Values estimated by a neural network for materials that may not exist:

When the (321) surface of Ba4MgSb3O12 [Im-3m] is calculated with ML-r²SCAN+rVV10, the work function φ is 3.09 eV.

We ran ML-r2SCAN on the CoPb (0 0 1) surface [P4/nmm] and found that its work function φ is 3.93 eV.

We ran ML-r2SCAN on the Ni₉Ir₂Tl (0001) surface [P3̄m1] and found that its work function φ is 4.43 eV.

We ran ML-r2SCAN on the SrTh₂Ga₆ (101̄1) surface [P6/mmm] and found that its work function φ is 3.70 eV.

We ran ML-r²SCAN+rVV10 on the MgSnBi₂ (1 0 2) surface [I4̄2d] and found that its work function φ is 4.32 eV.

We ran ML-r2SCAN on the (10-10) surface of Ti2Rh12As7 [P-3] and found that its work function φ is 4.71 eV.

When the BaGe₃ (101̄0) surface [P6₃/mmc] is calculated with ML-r2SCAN, the work function φ is 2.27 eV.

We ran ML-r2SCAN on the (011) surface of SmCuAl [Pnma] and found that its work function φ is 2.73 eV.